Q: What does ML-DFT-r2SCAN give for Ga2AsSb(110) with a PtSn2 overlayer?
A: The interfacial energy per unit area (γ_int) is 0.59 J/m^2.

Q: What does ML-DFT-HSE06 give for a N dopant on an Al site in tetragonal ordered AlSb0.5As0.5 (I-42d) (remark: further charges may be stable)?
A: The (0/-) level relative to the valence band maximum is 1.03 eV.

Task: estimate the ML-DFT-r2SCAN result for orthorhombic CaInGaSn (Pmmm).
Answer: formation energy -0.35 eV per atom

Task: estimate the ML-DFT-r2SCAN result for BP(001) with a TaPt3 overlayer.
Answer: interfacial energy per unit area (γ_int) 1.43 J/m^2

Task: estimate the ML-DFT-r2SCAN result for cubic Be2Pt7O16 (Fm-3m).
Answer: formation energy -0.91 eV per atom

Task: estimate the ML-RPBE result for the (0 6 1) surface of orthorhombic LuBi3O6 (C222).
Answer: RPBE ΔE_ads(*N) 2.37 eV

Task: estimate the ML-DFT-HSE06 result for cubic FePtO2 (I-43m).
Answer: static relative permittivity 14.6

Task: estimate the ML-r2SCAN with HSE06 band edges result for 4H-SiC(0001) with an Au3Zn overlayer (remark: this method failed a lab check).
Answer: barrier height ΦBn 1.63 eV

Q: What does ML-DFT-r2SCAN give for a neutral O vacancy defect in orthorhombic ZrY3O4 (Cmmm) (at the O-rich extreme)?
A: The E_form is 6.09 eV.

Q: What does ML-DFT-HSE06 give for monoclinic Gd3Cd2Ge4Br24 (C2/m)?
A: The predicted bandgap energy is 0.00 eV.

Task: estimate the ML-r2SCAN+rVV10 result for VRhTe4 (2L) (remark: this method failed a lab check).
Answer: reversible work of separation per unit interface area 0.417 J/m^2

Task: estimate the ML-r2SCAN+U and HSE06 result for CoHfBr6 (R-3).
Answer: static relative permittivity 7.8

Q: What does ML-DFT-HSE06 give for tetragonal MoSe8Zn7Si16P32 (I-4)?
A: The predicted bandgap energy is 1.04 eV.

Task: estimate the ML-DFT-r2SCAN result for tetragonal Y8Lu6Al3Si12Pt9 (P-4m2).
Answer: modulus of elasticity in shear 66 GPa

Task: estimate the ML-DFT-r2SCAN result for tetragonal K4NbS4 (P-421c).
Answer: formation energy -1.36 eV per atom

Q: What does ML-r2SCAN+rVV10 give for the Bi(0001)/Sr-terminated SrMoO3(001) interface (remark: this method failed a lab check)?
A: The interfacial cleavage energy is 0.70 J/m^2.